| compound | functional | remark | predicted optical gap E_opt from Tauc extrapolation [eV] |
|---|---|---|---|
| amorphous Si90Fe10 oxynitride with 34% N | ML-r2SCAN with HSE06's shift | a learned potential made the glass; this method failed a lab check | 4.31 |
| amorphous Al31Sb17Te52 | ML-r2SCAN with HSE06's shift | a learned potential made the glass; this method failed a lab check | 1.07 |